However they are worded, all statements below give machine-learned estimates of the named method's results, not calculations or measurements. Some random noise has been added.

Property: binding energy (positive if they attract) (between neutral defects); system: the Zr_Ti–Bi_Ti complex in antiferrodistortive strontium titanate; ML-hybrid DFT (HSE06) value: 0.6 eV.
The ML-DFT (r2SCAN) result for the relaxed work of separation (impurity left on the energetically preferred surface) of Be(0001) on Mo-terminated rhombohedral MoB2-structured MoB2(0001) with B at a dose of 1.3e15 cm^-2 between them (remark: not checked against measurements) is 3.3 J/m^2.
Based on ML-DFT (r2SCAN), the segregation energy per dopant atom for NiGe on Si(100) with interstitial H at the interface (remark: an idealized interface) is estimated at -1.1 eV.
Q: What is the ML-r2SCAN+rVV10 relaxed work of separation (impurity left on the energetically preferred surface) for the Sn(100)/Co2Si-structured Ni2Si(210) interface after the addition of an amount of S equivalent to 0.86 ML (remark: this method has passed no lab check, and failed one on pairs that react)? A: 0.8 J/m^2.
The ML-DFT (r2SCAN) value of the interface segregation energy (referenced to the dopant inside the semiconductor, negative if the best interface site attracts it) for the B-on-Si substitution at the interface of LaB6 (relaxed from COD 2104747) on Si(111) (remark: an idealized interface) is -0.26 eV.
ML-hybrid DFT (HSE06) puts the binding energy E_b (energy cost of separating the pair) for neutral defects for a complex of magnesium incorporated on the yttrium sublattice and nitrogen incorporated on the oxygen sublattice in cubic yttrium oxide at 0.0 eV.
Entry for interstitial Co adjacent to a Ta-for-Ge substitution in zinc blende SiGe (F-43m, cubic, an ordered alloy): ML-hybrid DFT (HSE06) binding energy (positive if they attract) (between neutral defects) = 1.2 eV.
Here the E$_{bind}$ for neutral pair from neutral constituents (> 0 is attractive) for F on Ge's site next to interstitial Au in zinc-blende SiGe (F-43m, an ordered alloy) is given by ML-hybrid DFT (HSE06) as 3.74 eV.
In this work, the work of separation (relaxed separated slabs minus the joined interface, per unit area, with the impurity on its preferred side) for an overlayer of Cr(110) on TiO2(100) (rutile type) with O at an areal density of 4.9 nm^-2 at the buried interface (remark: this method failed a lab check: a work of adhesion's change between two substrates) at the ML-r2SCAN+rVV10 level is 1.5 J/m^2.
In the case of a pair made of an interstitial Al atom and a substitutional Pd impurity at the Ti site in tetragonal SrTiO<sub>3</sub> (I4/mcm, no. 140), the association energy (positive = bound) for neutral defects from ML-hybrid DFT (HSE06) is about 6.3 eV.
For a system consisting of interstitial Cl at the boundary between Ge(100) and a film of CoSi (FeSi type) (remark: an idealized interface), the ML-DFT (r2SCAN) interface segregation energy (lowest-energy interface site minus semiconductor bulk site) is -2.8 eV.
For Sn substituting for Si placed at the Au-on-Si(110) interface (remark: an idealized interface), ML-DFT (r2SCAN) gives the best-site segregation energy (interface minus semiconductor interior) as -0.3 eV.
For the best-site segregation energy (interface minus semiconductor interior) for one Se atom in place of a host Si atom at the interface of Si(100) with an overlayer of HfSiO4 (remark: an idealized interface; a learned potential made the glass), the ML-DFT (r2SCAN) value is -2.0 eV.
